Machine-learning estimates, not calculations

Within ML-r2SCAN+rVV10, rhenium (0001)/Ti-terminated Mn5Si3-type pentatitanium trisilicide (0001) (remark: this method has passed no lab check, and failed one on pairs that react) is found to have a work of interfacial separation per unit area of 4.06 J/m^2. fcc cobalt (100)/cubic V3Ge (100) was studied in ML-r2SCAN+rVV10, where its interface separation energy equals 4.73 J/m^2. Within ML-r2SCAN+rVV10, Fm-3m TiC(100) on P63/mmc Sm(0001) is found to have an interface separation energy of 2.65 J/m^2. cubic titanium nitride (100)/cubic calcium oxide (100) was studied in ML-r2SCAN+rVV10 (remark: this method failed a lab check: work of separation), where its interface separation energy equals 0.69 J/m^2. Within ML-r2SCAN+rVV10, rhombohedral LaCuO3 (10-14)/zinc-blende zinc telluride (110) (remark: this method failed a lab check: work of separation) is found to have an interface separation energy of 0.8 J/m^2. Within ML-r2SCAN+rVV10, tetragonal tin (110)/tetragonal copper gallium telluride (110) (remark: this method failed a lab check: work of separation) is found to have an interface separation energy of 0.73 J/m^2. trigonal discandium carbide (01-11)/rhombohedral PtTe (0001) was studied in ML-r2SCAN+rVV10, where its interface separation energy equals 1.48 J/m^2. R-3m Sb(0001) on P63/mmc LaSeF(0001) was studied in ML-r2SCAN+rVV10 (remark: this method failed a lab check: work of separation), where its interface separation energy equals 0.41 J/m^2. Within ML-r2SCAN+rVV10, orthorhombic Ta3S2 (010)/cubic TbHg (100) is found to have an interface separation energy of 2.33 J/m^2. Within ML-r2SCAN+rVV10, Pnma PrScO3(100) on F-43m GaP(110) is found to have an interface separation energy of 1.31 J/m^2. Within ML-r2SCAN+rVV10, Ibam Ba2ZnSb2(010) on P63mc CdS(11-20) is found to have an interface separation energy of 0.93 J/m^2. tetragonal diiron boride (101)/tetragonal BaNb4O6 (100) was studied in ML-r2SCAN+rVV10, where its interface separation energy equals 3.41 J/m^2. Within ML-r2SCAN+rVV10, R-3 CaSnF6(01-12) on Fm-3m K2S(111) is found to have an interface separation energy of 0.32 J/m^2. Within ML-r2SCAN+rVV10, trigonal silver subfluoride (01-11)/tetragonal InGaP2 (100) [zincblende (110)] (remark: this method failed a lab check: work of separation) is found to have an interface separation energy of 1.09 J/m^2. trigonal samarium oxysulfide (0001)/cubic potassium hexachlorostannate (111) was studied in ML-r2SCAN+rVV10, where its interface separation energy equals 0.58 J/m^2. Within ML-r2SCAN+rVV10, pyrite-type palladium diarsenide (110)/orthorhombic barium zinc fluoride (010) (remark: this method failed a lab check: work of separation) is found to have an interface separation energy of 0.46 J/m^2.